Surrogate-model predictions

- InGaZnO4 [P2/m], V_In defect immediately neighbouring Lu substituting for Zn, an ordered alloy: estimated HSE06 binding energy of the complex formed via Lu_Zn(+1) + v_In(-2) → Lu_Zn–v_In(-1) 0.94 eV